ML estimates for materials that may not exist (not simulated directly).

When InMg2SnSr (I4mm, #107) is calculated with ML-revTPSS, the formation energy from the elements is -0.41 eV atom⁻¹.
When a neutral O vacancy in GaAlO3 (R-3c) (O-rich) is calculated with ML-r2SCANh, the formation energy is 6.02 eV.
When an isolated Y solute atom in elemental bismuth (Bi) (R-3m, #166) is calculated with ML-r2SCAN+rVV10, the solution energy referenced to the solute's elemental chemical potential is -0.85 eV.
When NiPt2 (Pm-3n, #223) is calculated with ML-r²SCAN, the estimated band gap is 0.00 eV.
When BiNa2SbSe4 (P2_1/m, #11) is calculated with ML-r²SCAN (remark: without LO-TO splitting), the highest optical phonon frequency at Γ is 195 cm^-1.
We ran ML-r2SCAN+rVV10 with HSE06 band edges on the cubic BeSe(110)/orthorhombic CsPbBr3(010) heterojunction and found that its hole barrier from BeSe into CsPbBr3 is -0.22 eV.
When a single Cu ↔ Os site swap in CaCu3O12Os4 (Im-3, #204) (charge: 0) is calculated with ML-r²SCAN, the formation energy of a pair of neighbouring anti-site defects is 1.53 eV.
When the (10-10) face of calcium carbodiimide (CaCN2) (P6_3/mmc, #194) is calculated with ML-r²SCAN, the valence band maximum below the vacuum level is 4.97 eV.
When YNb3O6 (P6322) is calculated with ML-r²SCAN, the static dielectric constant κ is 13.5.
When AlLiS4Zn2 (I-42m, #121) is calculated with ML-r²SCAN, the average lattice thermal conductivity κ_L at 300 K without isotope scattering (Boltzmann transport equation, r2SCAN) is 16.0 W/(m K).
We ran ML-r2SCAN with HSE06 band edges on the Li_i defect in gallium(III) phosphate (GaPO4) (P3_121, #152) (remark: further charges may be stable) and found that its transition level ε(1+/0) measured from the VBM is 5.42 eV.
We ran ML-r²SCAN on the CHfO4(1 0 0) surface (P2_1/c, #14) (from the bulk band edges) and found that its valence band maximum below the vacuum level is 8.12 eV.
We ran ML-r2SCAN+rVV10 on bilayer ScSe3 (remark: this method failed a lab check) and found that its separation work is 0.380 J m-2.
We ran ML-r2SCAN+rVV10 on the (010) surface of RbAs2Te4 (P-1) and found that its valence band maximum below the vacuum level is 4.32 eV.
We ran ML-r²SCAN on La25Cu2Ag10Au3 (I4/mcm) and found that its Drude plasma frequency is 1.68 eV.
We ran an ML model of a dielectric-dependent hybrid with spin–orbit coupling on the β-In0.5Ga1.5O3–β-Al1.5Ga0.5O3 heterointerface on a (−201) β-AlGaO3 substrate (remark: this method failed a lab check) and found that its hole barrier from β-In0.5Ga1.5O3 into β-Al1.5Ga0.5O3 is 0.79 eV.
We ran ML-r²SCAN on the neutral V_O defect in C14H14O3P2S (P-1, #2) (O-rich limit) and found that its formation energy is 2.92 eV.
When Al21Sb37Se42 glass (at.%) is calculated with ML-r2SCAN+rVV10 (remark: a learned potential made the glass), the energy of formation ΔE_f is -0.44 eV atom⁻¹.
When a Si3Ge channel with an a-Zr0.7Nb0.3O1.31N0.56 dielectric is calculated with ML-r2SCAN with hybrid band edges (remark: a learned potential made the glass; this method failed a lab check), the electron barrier height is 0.34 eV.
We ran ML-r2SCAN+rVV10 with HSE06 band edges on a MAX-phase V2GaC(0001)/B3 BeTe(110) stack (remark: this method failed a lab check) and found that its n-SBH is 0.97 eV.
When Ga(010) on ZnTiO3(0001) (ilmenite structure) is calculated with ML-r2SCAN+rVV10 with HSE06 band edges, the n-SBH is 1.57 eV.
We ran ML-HSE on Al4As5Na5O24Se (I-4c2, #120) and found that its estimated band gap is 5.51 eV.
When N3Nb4P (Pm-3m, #221) is calculated with ML-r²SCAN, the formation energy from the elements is -0.85 eV atom⁻¹.
When Cu8MnPd4Zn2 (P3, #143) is calculated with ML-r²SCAN, the estimated band gap is 0.00 eV.